Formula & Space group & Theory & ρ(300 K) [micro-ohm cm] \\
\hline
Pt3Pd3Cu2 & No. 194 & ML-r²SCAN & 13.5 \\
BaPtGa3 & I4mm & ML-PBEsol+SOC & 26.7 \\
ZnCoLa & No. 63 & ML-PBEsol & 66 \\
NbMo2N3 & Pmn21 & ML-r²SCAN & 26.0 \\
VNb3Ta2S12 & No. 160 & ML-PBEsol+SOC & 151 \\
Al3Ti & No. 139 & ML-r²SCAN & 11.3 \\
PZr2S4 & No. 12 & ML-PBEsol & 81 \\
CaHf9Mg6Ga & C2/m & ML-r²SCAN & 92 \\
IrNiP & No. 129 & ML-r²SCAN & 17.3 \\
Ir8MoV4Sr2 & No. 123 & ML-r²SCAN & 41.3 \\
AlGaMo2 & No. 194 & ML-r²SCAN & 35.0 \\
SnAg5Sr6 & No. 65 & ML-r²SCAN & 48 \\